Formula; Symmetry; Functional; Static permittivity
AlBe15O28Sb5; R3m, no. 160; ML-DFT-r2SCAN; 9.3
AgF6GaMn; P-31c, no. 163; ML-r2SCAN and HSE06; 6.7
B2MgSeTe3; P1, no. 1; ML-r2SCAN and r2SCAN+rVV10; 9.4
GeIn2Li2Se6; Fdd2, no. 43; ML-DFT-r2SCAN; 10.8
Mg2Si5O12; P2/c; ML-r2SCAN+U and HSE06; 5.08
GaPSSe3; P1, no. 1; ML-r2SCAN and r2SCAN+rVV10; 9.0
Bi4Nb2O11; P-1, no. 2; ML-r2SCANh; 70
Ca2S8Zr3; R-3m, no. 166; ML-r2SCAN and r2SCAN+rVV10; 22.4